ML estimates for real and hypothetical materials (not simulated directly)

ML-r2SCAN meta-GGA predicts that Cu2TaGe in Pnma has a K_0 of 180 GPa.
ML-r2SCAN meta-GGA gives RhHf3Gd3Sr8O23 in Pmma a K_0 of 134 GPa.
ML-r2SCAN+rVV10 gives Al4CdAs4S in P1 a K_0 of 73 GPa.
ML-r2SCAN+rVV10 gives C20H24Cd2Br4As2O4 in P-1 a K_0 of 12.1 GPa.